{"compound": "orthorhombic (NH₄)₂CrBr₅·H₂O", "space_group": "Pnma, no. 62", "method": "ML-DFT-HSE06", "estimated bandgap energy [eV]": 3.3}
{"compound": "P41212 Ti5Si4(100) on F-43m YNiSb(110)", "method": "ML-r²SCAN+rVV10 with HSE06 band edges", "remark": "this method failed a lab check", "φBn [eV]": 0.2}
{"compound": "Na2LaPuSe4", "space_group": "P2/m", "system": "(010) surface", "method": "ML-DFT-r2SCAN", "energy of adsorption of OH (r²SCAN meta-GGA) [eV]": -0.2}
{"compound": "trigonal Bi₂Pb₃Te₆", "space_group": "P3₁12, no. 151", "method": "ML-DFT-HSE06", "estimated bandgap energy [eV]": 0.9}
{"compound": "Sn(100)/Si-ended CoSi(111)", "method": "ML-r²SCAN+rVV10", "remark": "this method failed a lab check", "work of interfacial separation per unit area [J m⁻²]": 2.0}
{"compound": "SiKBOx glass (Si:K:B = 60:34:6)", "method": "ML-r²SCAN+rVV10", "remark": "a learned potential made the glass", "formation energy [eV/atom]": -2.8}
{"compound": "Li2V6O13", "space_group": "Cmcm", "method": "ML-DFT-r2SCAN", "bulk modulus [GPa]": 105}
{"compound": "monoclinic ZrO₂(110) deposited on RhF₃(0001)", "method": "ML-r²SCAN+rVV10", "remark": "this method failed a lab check", "interface separation energy [J m⁻²]": 2.7}
{"compound": "Rh(001)/YVO₄(110)", "method": "ML-r²SCAN+rVV10 with HSE06 band edges", "φBn [eV]": 0.7}
{"compound": "amorphous Nb31Sb30Te27S12", "method": "ML-r²SCAN with HSE06's shift", "remark": "a learned potential made the glass; this method failed a lab check", "estimated optical band gap Eg from the Tauc plot [eV]": 1.3}
{"compound": "orthorhombic NiSr₃O₄(010) slab", "space_group": "Pmn2₁, no. 31", "system": "from the bulk band edges", "method": "ML-DFT-HSE06", "E_vac − E_VBM [eV]": 3.9}
{"compound": "Ge–As–Se glass (22 at.% Ge, 8 at.% As and 70 at.% Se)", "method": "ML-r²SCAN+D3", "remark": "a learned potential made the glass", "estimated band gap (tail states excluded) [eV]": 1.8}
{"compound": "trigonal W₃InLiO₈", "space_group": "P3m1, no. 156", "method": "ML-r²SCAN+U", "conduction-band effective mass [mₑ]": 4}
{"compound": "tetragonal CuAl₃Mg₆N₃O₅", "space_group": "P4̄2m, no. 111", "method": "ML-DFT-r2SCAN", "estimated bandgap energy [eV]": 0.0}
{"compound": "cubic Ga₃Co₂₀B₆", "space_group": "Fm3̄m, no. 225", "method": "ML-DFT-r2SCAN", "mean linear CTE at 300 K [10⁻⁶/K]": 13}
{"compound": "triclinic BaH₂SiAs₄O₁₄", "space_group": "P1̄, no. 2", "method": "ML-DFT-r2SCAN", "effective mass (holes) [mₑ]": 7}
{"compound": "trigonal Cu₂Zn₂Mg₃HfP₆", "space_group": "P3̄m1, no. 164", "method": "ML-DFT-r2SCAN", "formation enthalpy [eV/atom]": -0.6}
{"compound": "amorphous La62Si38 oxynitride with 36% N", "method": "ML-DFT-r2SCAN", "remark": "a learned potential made the glass", "formation energy [eV/atom]": -2.7}
{"compound": "orthorhombic Sn₂ZnSr₃", "space_group": "C222₁, no. 20", "method": "ML-DFT-r2SCAN", "formation enthalpy [eV/atom]": -0.6}
{"compound": "TiGeWO6", "space_group": "Cmmm", "system": "at 300 K", "method": "ML-DFT-r2SCAN", "lattice thermal conductivity κl in the absence of isotopic disorder [W/(m·K)]": 14}
{"compound": "hexagonal CoBe₃N₃", "space_group": "P6₃/m, no. 176", "method": "ML-DFT-HSE06", "optical dielectric constant": 6.6}
{"compound": "TaN(101̄0) (P6̄m2)/LaCuOSe(100) stack", "method": "ML-r²SCAN+rVV10 with HSE06 band edges", "remark": "this method failed a lab check", "φBn [eV]": 2.2}
{"compound": "InAs₀.₈₁₂₅P₀.₁₈₇₅/Al₀.₁₂₅Ga₀.₈₇₅As heterostructure grown on InP(001)", "method": "ML-HSE06 + SOC", "remark": "this method failed a lab check", "conduction band offset of Al₀.₁₂₅Ga₀.₈₇₅As with respect to InAs₀.₈₁₂₅P₀.₁₈₇₅ [eV]": 0.4}
{"compound": "AlGeTe glass (atomic ratio Al:Ge:Te = 20:20:60)", "method": "ML-DFT-HSE06", "remark": "a learned potential made the glass", "estimated band gap (tail states excluded) [eV]": 1.5}